Surrogate-model predictions

| formula | case | method | remark | +1/-1 level relative to the VBM [eV] |
|---|---|---|---|---|
| monoclinic HfO2 | Ta on Hf's site next to interstitial C | ML-HSE06 | shallow levels aren't counted | 3.22 |